Values estimated by a neural network (not simulated directly):

| compound | space group | method | conduction-band effective mass [m0] |
|---|---|---|---|
| GaS6Y3 | Pba2, No. 32 | ML-r²SCAN | 0.9 |
| Rb3NpF8 | P63/mmc | ML-r²SCAN | 34 |
| Ca2SbH | Cm | ML-r²SCAN+rVV10 | 0.7 |
| Ba3KS3Si | Pban, No. 50 | ML-r²SCAN | 0.8 |
| Na5TcO4F2 | Amm2 | ML-r²SCAN | 5 |
| Cl7FrHOTc | P-1, No. 2 | ML-r²SCAN+rVV10 | 8 |
| Fe4Ga2O9 | Pmna, No. 53 | ML-r²SCAN | 10 |
| AsLi2O6Pa | P4mm, No. 99 | ML-r²SCAN | 14 |